Surrogate-model predictions

ML-r2SCAN run on LaAlO3 (R-3c), As_i, q = -1, rhombohedral finished: activation energy for migration = 1.04 eV
ML-estimated HSE06 run on zinc-blende AlAs, P atom at an interstitial site in the -1 charge state finished: migration enthalpy = 1 eV